Machine-learning estimates, not calculations

formula  theory  remark  W_sep [J m⁻²]
Pt(111) coating on B-terminated ZrB₂(0001)  ML-predicted r2SCAN+rVV10  this method has passed no lab check, and failed one on pairs that react  4.7
Hf(0001) coating on Nb₂C(01−11)  ML-predicted r2SCAN+rVV10  this method has passed no lab check, and failed one on pairs that react  4.1
Nb(110) on a Hf₂Si(211) substrate  ML-predicted r2SCAN+rVV10  -  4.4
Cu₁₅Si₄(100) on a BAs(100) substrate  ML-predicted r2SCAN+rVV10  this method failed a lab check: work of separation  2.1